Estimates for ideal, clean interfaces

We ran ML-predicted r2SCAN+rVV10 on Ni(100) on top of ZrS₃(001) (remark: this method failed a lab check: work of separation) and found that its work of separation is 2.12 J/m².

We ran ML-predicted r2SCAN+rVV10 on Cu(110) on top of La₂Zr₂O₇(110) (remark: this method failed a lab check: work of separation) and found that its work of separation is 0.89 J/m².

We ran ML-predicted r2SCAN+rVV10 on the SnO₂(100)/Ni(001) interface (remark: this method failed a lab check: a work of adhesion's change between two substrates) and found that its work of separation is 2.16 J/m².

We ran ML-predicted r2SCAN+rVV10 on IrGe₄(101̄1) on top of HfPdSn(100) (remark: this method failed a lab check: work of separation) and found that its work of separation is 2.07 J/m².